Estimates from a network trained on simulations (not first-principles results):

Within ML-r²SCAN+rVV10, non-crystalline As24Se4S72 (at.%) (remark: a learned potential made the glass) is found to have a formation energy of 0.02 eV/atom.
non-crystalline W73N27 (at.%, ρ = 2.582 g/cm³) was studied in ML-r²SCAN+rVV10 (remark: a learned potential made the glass), where its formation energy equals 0.29 eV/atom.